Learned estimates of DFT results for materials that may not exist (not first-principles results).

| crystal | method | remark | W_sep [J m⁻²] |
|---|---|---|---|
| VH₂(111) (Fm3̄m) on Si(110) (Fd3̄m), lattice match 3 | ML-r²SCAN+rVV10 | this method failed a lab check | 1.83 |